Machine-learning estimates for known or invented materials (not calculations)

| compound | space group | functional | result |
|---|---|---|---|
| W3Ni | P-1 | ML-r²SCAN, quasi-harmonic to first order | mean linear thermal expansion coefficient at 300 K from r2SCAN 5.8 ppm/°C |
| Sc4InC2Bi | P-6m2 | ML-r²SCAN, quasi-harmonic to first order | mean linear thermal expansion coefficient at 300 K from r2SCAN 10.1 ppm/°C |
| AlAu$_2$Te$_4$Tl | Pca2$_1$, #29 | ML-r²SCAN+rVV10, quasi-harmonic to first order | mean linear thermal expansion coefficient at 300 K from r2SCAN 13.3 ppm/°C |
| Al3PtAu4 | R3 | ML-r²SCAN | average linear thermal expansion coefficient at 300 K 13.7 ppm/°C |
| Ca$_2$HfO$_4$ | Pbam, #55 | ML-r²SCAN+rVV10, quasi-harmonic to first order | mean linear thermal expansion coefficient at 300 K from r2SCAN 9.7 ppm/°C |
| OS$_2$ | P$\bar{3}$m1, #164 | ML-r²SCAN | average linear thermal expansion coefficient at 300 K 30.2 ppm/°C |
| Ba2Yb6ZnTeO15 | Imm2 | ML-r²SCAN, quasi-harmonic to first order | mean linear thermal expansion coefficient at 300 K from r2SCAN 9.2 ppm/°C |
| Mg4Ga6Sn3P2 | P2/m | ML-r²SCAN, quasi-harmonic to first order | mean linear thermal expansion coefficient at 300 K from r2SCAN 16.7 ppm/°C |